Properties predicted by machine learning for possibly hypothetical materials (not calculations):

| Compound | Space group | System | Functional | Remark | Result |
|---|---|---|---|---|---|
| Si(001) covered by ScIn₃, with Au segregation | - | - | ML-DFT-r2SCAN | - | interfacial energy per unit area (γ_int) 0.57 J m⁻² |
| β-Al0.75In0.5Ga0.75S3/β-In0.25Ga1.75O3 on β-Al0.5Ga1.5O3(−201) | - | - | an ML model of a dielectric-dependent hybrid with spin–orbit coupling | this method failed a lab check | valence band offset E_v(β-Al₀.₇₅In₀.₅Ga₀.₇₅S₃) − E_v(β-In₀.₂₅Ga₁.₇₅O₃) -0.17 eV |
| BaCa₅Se₆ | C2/m, no. 12 | temp. 300 K | ML-r2SCAN+rVV10 | - | lattice contribution to thermal conductivity in the isotopically pure limit 5.7 W/(m·K) |
| amorphous Si65Sc23Y12 oxide | - | - | an ML model of a learned potential | - | volumetric mass density 2.87 g/cm^3 |
| (001) Hf₄WMoC₂As₂ surface | Pmma, no. 51 | - | ML-DFT-r2SCAN | - | surface energy σ 0.77 J m⁻² |
| SnAgAlSe₃ | P2₁/m, no. 11 | - | ML-DFT-r2SCAN | - | predicted E_g 1.03 eV |
| K₂AgGaAs₂ | Cmce, no. 64 | missing Ag atom (v_Ag), at the defect's most favorable μ limit | ML-r2SCAN+rVV10 with HSE06 band edges | further charges may be stable | formation energy ΔE_f with the Fermi level at the center of the bandgap 0.18 eV |
| CaNb8O14 | Pbam | - | ML-DFT-r2SCAN | - | electronic dielectric permittivity ε_el (r2SCAN meta-GGA) 10.8 |
| amorphous Nb72Zr15Si13 oxide | - | - | ML-r2SCAN+rVV10 | a learned potential made the glass | ΔE_form -2.96 eV atom⁻¹ |
| amorphous Ti42Co18B15Si25 | - | - | ML-DFT-r2SCAN | a learned potential made the glass | ΔE_form -0.46 eV atom⁻¹ |
| Mg₃NiSb₂As | I4/mcm, no. 140 | - | ML-DFT-r2SCAN | - | Drude plasma frequency 3.28 eV |
| Ga(010)/Pb-terminated tetragonal perovskite-structured PbTiO₃(100) interface | - | - | ML-r2SCAN+rVV10 with HSE06 band edges | - | barrier height Φ_Bn 1.36 eV |
| Rb₄TiCd₂PtO₈ | C2/m, no. 12 | - | ML-DFT-r2SCAN | - | conduction-band effective mass 2.09 m0 |
| Si15H15F2NO3 | P-1 | - | ML-r2SCAN+rVV10 | - | conduction-band effective mass 2.27 m0 |
| (102) TaRu₂ surface | Pnma, no. 62 | - | ML-DFT-r2SCAN | - | surface energy σ 2.93 J m⁻² |
| 1L-PtTe₂ on a Zn(0001) electrode | - | - | ML-r2SCAN+rVV10 with HSE06 band edges | this method failed a lab check | barrier height Φ_Bn 0.60 eV |
| Y₂NiSb₂ | P6₃/mmc, no. 194 | - | ML-r2SCAN, from the Fermi surface | - | mean intraband plasma frequency 1.86 eV |
| cubic Cu₂O(110)/tetragonal BaS₃(100) heterostructure, lattice match 2 | - | - | ML-r2SCAN+rVV10 with HSE06 band edges | - | valence band offset E_v(Cu₂O) − E_v(BaS₃) 0.73 eV |
| monoclinic LaVO₄(001) with a TaN(10-10) [P-62m] overlayer | - | - | ML-r2SCAN+rVV10 with HSE06 band edges | this method failed a lab check | barrier height Φ_Bn 0.81 eV |
| Rb₂NaNpS₄ | P2/m, no. 10 | - | ML-r2SCAN+rVV10 | - | conduction-band effective mass 6.3 m0 |
| ZnSn4P3Ru2O17 | P3m1 | - | ML-DFT-r2SCAN | - | K_0 61 GPa |
| tetragonal PbTiO₃(100) with a tetragonal NbGa₃(001) overlayer | - | - | ML-r2SCAN+rVV10 with HSE06 band edges | this method failed a lab check | barrier height Φ_Bn 0.43 eV |
| cubic BeSe(110) with an orthorhombic Cu₂SnTe₃(010) overlayer | - | - | ML-r2SCAN+rVV10 with HSE06 band edges | this method failed a lab check | barrier height Φ_Bn 1.60 eV |
| Os₂VAl | Fm-3m, no. 225 | - | ML-DFT-r2SCAN | - | formation enthalpy -0.58 eV atom⁻¹ |